Machine-learned estimates follow: all values approximate what the named method would give, and none is a calculation or measurement. Some random noise has been added.

The estimated r2SCAN+rVV10 data give the relaxed interfacial work of separation for the Li(110)-on-α-silicon nitride-structured Si3N4(0001) interface carrying Cl impurities at 8.7e14 cm⁻² (remark: this method failed its lab check) as 1.64 J m-2.
Density functional theory with estimated r2SCAN+rVV10 puts the relaxed separation work for IrO2(100) coated with Au(001), with P at a dose of 1.2e15 cm^-2 at the boundary (remark: this method has passed no lab check, and failed one on pairs that react) at about 1.8 J m-2.
If estimated r2SCAN is used for the NiAl(110)-on-YF3(010) interface carrying Mn impurities at 8.4e14 cm⁻² (remark: not checked against measurements), the resulting work of separation is about 0.8 J m-2.
In this work, the relaxed work of separation for the TiN(001)/RuSi(110) interface after the addition of 5.6 atoms of Cl per square nanometre (remark: not checked against measurements) at the estimated r2SCAN level is about 0.3 J m-2.
The estimated r2SCAN+rVV10 functional places the relaxed interfacial work of separation for Pd(001) bonded to YOF(0001) with H impurities at 1.3e15 cm⁻² in between (remark: this method failed a lab check: a work of adhesion's change between two substrates) at about 0.67 J m-2.
For the Pd(001)/Sr-terminated SrSnO3(010) interface after the addition of Cl at a dose of 6.1e14 cm^-2 (remark: this method failed a lab check: a work of adhesion's change between two substrates), the relaxed work of separation (cost per unit area of detaching the film, with the impurity on the more favourable face) expected from estimated r2SCAN+rVV10 is 0.7 J m-2.
With the estimated r2SCAN functional, the film-substrate work of separation (including relaxation, with the impurity remaining on the surface where it is more stable) for the NiAl(110)/NbN(001) interface with 8.6e14 H atoms per square centimetre (remark: not checked against measurements) works out to 0.4 J m-2.
In the estimated r2SCAN+rVV10 description of Cu(001) deposited over an amount of Ti equivalent to 0.82 ML on VN(110) (remark: this method has passed no lab check, and failed one on pairs that react), the work of separation (relaxed, with the impurity staying on whichever surface gives the lower energy) is 3.86 J m-2.
Based on estimated r2SCAN+rVV10, the work of adhesion (energy per area to part the interface into relaxed surfaces, leaving the impurity where the energy is lower) for Ta(110) on ZrN(001) with N at a coverage of 3/4 ML where the two meet (remark: this method has passed no lab check, and failed one on pairs that react) is estimated at 2.5 J m-2.
Entry for rutile-structured TiO2(110) covered first with 2.6e14 atoms/cm² of Cl and then with Ga(010) (remark: not checked against measurements): estimated r2SCAN interfacial work of separation = 0.53 J m-2.
Turning to an interface holding 3.9 atoms/nm² of Si between Ag(001) and polar orthorhombic hafnia-structured ZrO2(100) (remark: not checked against measurements), the estimated r2SCAN work of separation amounts to about 0.7 J m-2.
Within estimated r2SCAN, the impurity-modified work of separation for W(110) in contact with Sc2O3(110) across an interface containing Cl at 11.7 atoms per nm² (remark: not checked against measurements) comes to 0.23 J m-2.
Within the estimated r2SCAN approximation, the relaxed separation work (lower of the values for leaving the impurity on the film or on the substrate) for the Pd(111)/Pt-terminated PtCoO2(0001) interface with Cl at a coverage of 0.29 ML (remark: not checked against measurements) takes the value 1.4 J m-2.
With estimated r2SCAN, the work of separation (relaxed separated slabs minus the joined interface, per unit area, with the impurity on its preferred side) for OsB2(110) covered first with B at an areal density of 6.0 nm^-2 and then with Ir(111) (remark: not checked against measurements) is about 2.81 J m-2.
In the estimated r2SCAN description of the Ag(111)/Ta2O5(100) junction incorporating Al at an areal density of 12.2 nm^-2 (remark: not checked against measurements), the relaxed adhesion energy (work per area to split the interface, minimized over which surface keeps the impurity) is 0.63 J m-2.
Within the estimated r2SCAN approximation, the interfacial work of separation (both surfaces relaxed, impurity retained by the one that binds it more strongly) for Pb(001) deposited over 6.9 Mg atoms per square nanometre on Si-terminated Mo3Si(110) (remark: not checked against measurements) takes the value 1.1 J m-2.
